Estimates, from a fitted model

# ML-estimated volume per atom [Å³]
Al2Mn3Mg3O10, 10.36
TlSnPr, 27.9
TaTbBa2O6, 15.25
O5S2, 16.01
H3SbCO3F6, 12.01
Ca2P6ZnRe, 18.62
Na0.873Bi0.027PdAs, 19.95
GaTl2, 25.6
ZnCsAsO4, 18.03
GaTeC2H6Cl3, 16.55
MnC4F6, 13.24
K2Se3Ti, 29.4
ZnCoSrP2O9 (Pnma), 12.04
KLaMgWO6, 12.66
ZrSAs, 18.64
ZnCo2BaS5, 20.2
SnSeO, 19.55
Li3SrMnN2.1Si0.9 (R-3), 13.62
AlNdSe4, 25.1
GaPdS, 17.36
MnHfH6O3Cl6, 16.45
Ca2GeS4, 24.7
LaCo3PO7, 12.29
HgNa2H4, 14.67
Co3CdRb6KCl15, 28.1
Mn23Ti6 (Fm-3m), 12.97
Nb2Sc2MgBa3S12, 22.8
Mn3H4Si4P2O10, 12.45
NaSbAg8S4O4, 17.95
CuZrGe, 16.25
Na2Nb3Br9, 27.0
Na6Ge2S6.86Se0.14, 23.1